Estimates for ideal, clean interfaces

| Crystal | Functional | Work per unit area to separate the interface into two free surfaces [J m-2] |
|---|---|---|
| F-43m CdTe(110) on Fd-3m Ag2MoO4(110) | estimated r2SCAN+rVV10 | 0.66 |
| C2/c LaNbO4(110) on P42/mnm MgSb2O6(001) | estimated r2SCAN+rVV10 | 1.28 |
| hexagonal Dy(10-10) with a NaTl-type LiGa(111) overlayer | estimated r2SCAN+rVV10 | 1.7 |
| orthorhombic YGe3(010) with a fcc Cu(100) overlayer | estimated r2SCAN+rVV10 | 2.69 |